Estimates, from a fitted model

# ML-estimated fundamental band gap [electronvolts]
Er₃Mg₀.₅Si₀.₉₅Sn₀.₀₅S₇ | 2.66
In0.86Ga0.14As0.56Sb0.44 | 0.26
O9RbS2Sb | 4.39
Ni₂.₉₂Fe₀.₀₈TeO₆ | 2.65
Al0.01Si0.99 | 1.14
LuY₄TlSe₈ | 1.64
In₀.₆₈Ga₀.₃₂As | 0.60
Ge₂S₃ | 2.44
Ru₀.₉₈Ir₀.₀₂O₂ | 0.58
Ag₃AsPbSe₅ | 1.06
SrBrCl | 6.66
AgBr2 | 1.62
Al2Si2O7 | 8.30
Te₂Mo₃O₇Br₁₀ | 1.91
Pr2RuN2O2 (P-3m1) | 0.74
tetragonal NaZnPS₄ (I4̄, #82) | 3.42
Cs₂AgBi₀.₇₇Sb₀.₂₃Cl₆ | 2.70
Ba₂CuGe₂S₆O | 2.51
Ag₃GaS₃ | 1.90
Tb₃.₈Gd₀.₂GaSbS₉ | 2.22
KAlC₄N₃.₇₆O₀.₂₄ | 6.47
Ga₂Ag₃Au₃Se₉ | 0.99
Y6ZnCuSe11 | 1.60
B6Si0.75P0.25 | 2.47